formula & symmetry & theory & B$_0$ [GPa] \\
\hline
OsLuSr$_2$O$_6$ & P2$_1$/c & ML-DFT (r2SCAN) & 162 \\
Ag$_3$Si$_2$ & Imma & ML-DFT (r2SCAN) & 96 \\
Ga$_2$Ru$_2$YC & P4/mmm & ML-DFT (r2SCAN) & 175 \\
Lu$_{48}$C$_{15}$S & P1 & ML-DFT (r2SCAN) & 68 \\
AgBa$_2$Sr & Cmcm & ML-DFT (r2SCAN) & 13.1 \\
Rb2Cu2ThTe4 & C2/m & ML-DFT (r2SCAN) & 25.0 \\
AlRhCa$_6$ & I4/mmm & ML-DFT (r2SCAN) & 25.0 \\
Y3Co2O7 & Cmc21 & ML-r²SCAN+U & 167 \\
GaHgNaS$_3$ & I-42d & ML-DFT (r2SCAN) & 43.6 \\
Rh$_{18}$Os$_2$Zr$_2$Mg$_4$Y$_{13}$K & P3m1 & ML-DFT (r2SCAN) & 98 \\
Ba3ThCu2Ge15B5 & P4mm & ML-DFT (r2SCAN) & 85 \\
Zr$_2$AsO$_2$ & P6$_3$/mmc & ML-DFT (r2SCAN) & 171 \\
Sr2GaAl7 & P-4m2 & ML-DFT (r2SCAN) & 58 \\
Gd$_2$ScCl$_4$ & Cc & ML-DFT (r2SCAN) & 28.3 \\
KNaGe$_2$Cl$_6$ & Pa-3 & ML-DFT (r2SCAN) & 11.7 \\
Tc$_3$W$_2$Si$_3$ & I-43m & ML-DFT (r2SCAN) & 271 \\
Ag$_2$GeTeS$_2$ & Imm2 & ML-r²SCAN+rVV10 & 55 \\
NiCeO & R-3m & ML-DFT (r2SCAN) & 111 \\
Sc$_5$Se$_6$ & C2/m & ML-r²SCAN+rVV10 & 75 \\
InCaPtSc & F-43m & ML-DFT (r2SCAN) & 81 \\
Pd$_6$MoNb & P-6m2 & ML-DFT (r2SCAN) & 220 \\
Sc3Cu4Ga7 & C2/m & ML-DFT (r2SCAN) & 107 \\
Y$_6$VSi$_3$Ni$_3$Ir$_6$ & Immm & ML-DFT (r2SCAN) & 157 \\
AuSb$_5$Se$_4$ & I4/m & ML-DFT (r2SCAN) & 56 \\